According to ML-r²SCAN, the (110) surface of NiRh2InC [P4/mmm] has a tensile surface stress τ averaged over in-plane directions of 2.5 N/m. According to ML-r²SCAN, a tetragonal LaNi2Sb2(103) slab [I4/mmm] has a tensile surface stress τ averaged over in-plane directions of 1.1 N/m. At the ML-r²SCAN level, an orthorhombic CaGaH5(001) slab [Pnma] shows a tensile surface stress τ averaged over in-plane directions of 0.2 N/m. At the ML-r²SCAN level, an orthorhombic AuRhTa2(011) slab [Pmmm] shows a tensile surface stress τ averaged over in-plane directions of 2.3 N/m. According to ML-r²SCAN, an orthorhombic Hf6In5Zn(041) slab [Cmmm] has a tensile surface stress τ averaged over in-plane directions of 1.8 N/m. At the ML-r²SCAN+rVV10 level, an orthorhombic Dy4HfSc3(201) slab [Cmmm] shows a tensile surface stress τ averaged over in-plane directions of 0.8 N/m. According to ML-r²SCAN, a tetragonal F2Zn(101) slab [P42/mnm] has a tensile surface stress τ averaged over in-plane directions of 1.1 N/m. At the ML-r²SCAN+rVV10 level, an orthorhombic HgK2Se4Sn(110) slab [Pmn21] shows a tensile surface stress τ averaged over in-plane directions of 0.1 N/m. According to ML-r²SCAN, a hexagonal LaRe2(0001) slab [P63/mmc] has a tensile surface stress τ averaged over in-plane directions of 3.3 N/m. At the ML-r²SCAN+rVV10 level, an orthorhombic Np2O5(011) slab [Pnma] shows a tensile surface stress τ averaged over in-plane directions of 0.7 N/m. According to ML-r²SCAN+rVV10, a zinc-blende CdO(100) slab has a tensile surface stress τ averaged over in-plane directions of -0.5 N/m. At the ML-r²SCAN+rVV10 level, the (210) surface of GaAsSe [Pnma] shows a tensile surface stress τ averaged over in-plane directions of 0.2 N/m. At the ML-r²SCAN level, the (102) surface of AgCu2PS4 [I-42m] shows a tensile surface stress τ averaged over in-plane directions of 0.1 N/m. According to ML-r²SCAN+rVV10, a monoclinic Cd6S5(131) slab [C2/m] has a tensile surface stress τ averaged over in-plane directions of 0.5 N/m. According to ML-r²SCAN, a tetragonal Al3Ti(001) slab [I4/mmm] has a tensile surface stress τ averaged over in-plane directions of 1.7 N/m. At the ML-r²SCAN level, an orthorhombic Pb6Pd5Sc5(100) slab [Amm2] shows a tensile surface stress τ averaged over in-plane directions of 1.3 N/m. At the ML-r²SCAN level, a tetragonal As2Be5N4Zr2(001) slab [P4/mmm] shows a tensile surface stress τ averaged over in-plane directions of 1.6 N/m. According to ML-r²SCAN, a cubic FeO6Sc3(111) slab [Ia-3] has a tensile surface stress τ averaged over in-plane directions of 1.4 N/m. At the ML-r²SCAN level, an orthorhombic Cu2LuSi(201) slab [Pnma] shows a tensile surface stress τ averaged over in-plane directions of 1.2 N/m. At the ML-r²SCAN level, an orthorhombic AcIn4Pt2(100) slab [Pnma] shows a tensile surface stress τ averaged over in-plane directions of 1.1 N/m. At the ML-r²SCAN+rVV10 level, a monoclinic P2Sr(011) slab [P21/c] shows a tensile surface stress τ averaged over in-plane directions of 0.6 N/m. At the ML-r²SCAN level, the (110) surface of Fe2CoSi [F-43m] shows a tensile surface stress τ averaged over in-plane directions of 2.2 N/m. At the ML-r²SCAN level, the (010) surface of Zn3In [Pmmn] shows a tensile surface stress τ averaged over in-plane directions of 1.2 N/m. At the ML-r²SCAN level, a rhombohedral AlO6Y3(21-34) slab [R-3] shows a tensile surface stress τ averaged over in-plane directions of 0.6 N/m. At the ML-r²SCAN level, the (131) surface of CaNiMn2 [Cmcm] shows a tensile surface stress τ averaged over in-plane directions of 0.5 N/m. According to ML-r²SCAN, a tetragonal AgFSeSr(001) slab [P4/nmm] has a tensile surface stress τ averaged over in-plane directions of -0.9 N/m. According to ML-r²SCAN, a tetragonal ordered Hf0.5Ti0.5Ir(100) slab [P4/mmm] has a tensile surface stress τ averaged over in-plane directions of 2.2 N/m. According to ML-r²SCAN, a monoclinic Cu3S6Sr2V(110) slab [C2/c] has a tensile surface stress τ averaged over in-plane directions of 0.1 N/m. At the ML-r²SCAN level, a tetragonal Ca5Si3(112) slab [I4/mcm] shows a tensile surface stress τ averaged over in-plane directions of 0.7 N/m. At the ML-r²SCAN+U level, a tetragonal GeMoO6Zr(110) slab [P42nm] shows a tensile surface stress τ averaged over in-plane directions of 1.3 N/m. According to ML-r²SCAN+rVV10, a trigonal AgBr6Rb2Rh(10-10) slab [P-3m1] has a tensile surface stress τ averaged over in-plane directions of 0.0 N/m. According to ML-r²SCAN+rVV10, a cubic CaS(210) slab [Fm-3m] has a tensile surface stress τ averaged over in-plane directions of 0.6 N/m.